Predictions of a model fitted to DFT for real and hypothetical materials (not calculations).

With ML-r²SCAN, we obtain for amorphous Cr72Si23Zr5 oxide (remark: a learned potential made the glass) a static k value of 9.3.
Calculations on a-Ge0.06Si0.11Te0.18Se0.65 with ML-r²SCAN (remark: a learned potential made the glass) yield a static k value of 10.6.
Calculations on a-Bi0.93In0.07O1.5 with ML-r²SCAN (remark: a learned potential made the glass) yield a static k value of 24.7.
Calculations on a-Si–N (92 at.% Si and 8 at.% N, mass density 2.402 g cm⁻³) with ML-r²SCAN (remark: a learned potential made the glass) yield a static k value of 17.2.
Calculations on amorphous Si70Zn27Ti3 oxide with ML-r²SCAN (remark: a learned potential made the glass) yield a static k value of 5.54.
Calculations on amorphous Co63B37 oxide with ML-r²SCAN (remark: a learned potential made the glass) yield a static k value of 9.5.
With ML-r²SCAN, we obtain for a-NbMgOxNy (Nb:Mg = 93:7, O:N = 68:32) (remark: a learned potential made the glass) a static k value of 29.4.
Calculations on amorphous Ba49Si38B13 oxynitride with 15% N with ML-r²SCAN (remark: a learned potential made the glass) yield a static k value of 11.4.
Calculations on amorphous 81.7TiO₂·13.6SiO₂·4.7La₂O₃ with ML-r²SCAN (remark: a learned potential made the glass) yield a static k value of 24.5.
Calculations on a-SiBaOxNy (Si:Ba = 56:44, O:N = 52:48) with ML-r²SCAN (remark: a learned potential made the glass) yield a static k value of 12.5.
Calculations on a-Ge0.54Sb0.07Te0.09Se0.3 with ML-r²SCAN (remark: a learned potential made the glass) yield a static k value of 24.6.
Calculations on amorphous As51Si23In13Y13 oxide with ML-r²SCAN (remark: a learned potential made the glass) yield a static k value of 8.8.